ML estimates for known or invented materials (not first-principles results):

## monoclinic Cs3Y2PuS6 (C2/m, monoclinic)
ML-r2SCAN+rVV10 results
energy of the next same-spin conduction band above the lowest conduction band: 0.02 eV

## tetragonal KAlCoSeS2 (P-4, tetragonal)
ML-r²SCAN results
energy of the next same-spin conduction band above the lowest conduction band: 0.10 eV

## orthorhombic EuZr(PO4)2 (Pbam, orthorhombic)
ML-r²SCAN results
energy of the next same-spin conduction band above the lowest conduction band: 0.03 eV

## triclinic Zn2MnSnO6 (P-1, triclinic)
ML-r2SCAN+U results
energy of the next same-spin conduction band above the lowest conduction band: 0.38 eV

## triclinic B32H28Co3N6O10 (P-1, triclinic)
ML-r2SCAN+rVV10 results
energy of the next same-spin conduction band above the lowest conduction band: 0.14 eV

## SrCoF5 (C2/m)
ML-r2SCAN+U results
energy of the next same-spin conduction band above the lowest conduction band: 0.03 eV

## trigonal YAlIrO6 (P-31c, trigonal)
ML-r²SCAN results
energy of the next same-spin conduction band above the lowest conduction band: 0.03 eV

## monoclinic Sr2CeReO6 (C2/m, monoclinic)
ML-r2SCAN+U results
energy of the next same-spin conduction band above the lowest conduction band: 0.05 eV

## ZnFe2Ti3(PO4)6 (R3)
ML-r2SCAN+U results
energy of the next same-spin conduction band above the lowest conduction band: 0.01 eV

## monoclinic KCoIrO3 (P21/m, monoclinic)
ML-r²SCAN results
energy of the next same-spin conduction band above the lowest conduction band: 0.04 eV

## triclinic Rb3RuF6 (P-1, triclinic)
ML-r²SCAN results
energy of the next same-spin conduction band above the lowest conduction band: 1.40 eV

## monoclinic Ti2Cu4Ni3Ag2PtO12 (P2/m, monoclinic)
ML-r2SCAN+U results
energy of the next same-spin conduction band above the lowest conduction band: 0.10 eV

## triclinic C14H20CoBr8O8 (P-1, triclinic)
ML-r2SCAN+rVV10 results
energy of the next same-spin conduction band above the lowest conduction band: 0.34 eV

## Eu2LaTaO6 (P21/c)
ML-r²SCAN results
energy of the next same-spin conduction band above the lowest conduction band: 0.07 eV

## monoclinic GdAg3Br6 (Pm, monoclinic)
ML-r2SCAN+rVV10 results
energy of the next same-spin conduction band above the lowest conduction band: 0.06 eV

## orthorhombic Ba5Os3O12 (I212121, orthorhombic)
ML-r²SCAN results
energy of the next same-spin conduction band above the lowest conduction band: 0.02 eV